compound, space group, case, functional, remark, result
monolayer PdSe2 on Ag(111), -, -, ML-r²SCAN+rVV10, -, rigid work of separation 0.99 J/m²
tetragonal Fe3Ta2Hf, #123, (111) face, ML-r2SCAN meta-GGA, -, vacuum work function 3.97 eV
triclinic ZnBeLa3Si8N15, #1, -, ML-r2SCAN meta-GGA, -, formation energy from the elements -1.38 eV atom⁻¹
LiSiF5, C2/c, -, ML-r2SCAN meta-GGA, -, bulk elastic modulus 38.0 GPa
a-Lu2O3/ML MoS2 interface, -, -, ML-r²SCAN with hybrid band edges, a learned potential made the glass; this method failed a lab check, conduction band discontinuity (Lu2O3 relative to MoS2) 3.18 eV
orthorhombic CrWFe5P5, #65, (100) face, ML-r2SCAN meta-GGA, -, vacuum work function 4.69 eV
amorphous Co48Al24B16Ti12 oxide, -, -, ML-r²SCAN+rVV10, a learned potential made the glass, tensile modulus 105 GPa
trigonal WCo4TeO12, #150, -, ML-r²SCAN+rVV10, -, formation energy from the elements -1.40 eV atom⁻¹
orthorhombic Fe2CaAsN, #63, -, ML-r2SCAN meta-GGA, -, intraband plasma frequency 0.75 eV
amorphous SiO2/HfO2 with an oxide layer of 50% Tc and 50% Ti, -, -, ML-r2SCAN meta-GGA, a learned potential made the glass; this method failed a lab check; the HfO2 is largely crystalline, Vth change -0.215 V
P63/mmc AlTi4N3(0001) on Pca21 HfO2(100), -, -, ML-r²SCAN+rVV10 with HSE06 band edges, this method failed a lab check, n-type SBH 1.31 eV
amorphous Si71Al29 oxynitride with 60% N, -, -, ML-r²SCAN with HSE06's shift, a learned potential made the glass; this method failed a lab check, estimated band gap energy by the Tauc method 5.00 eV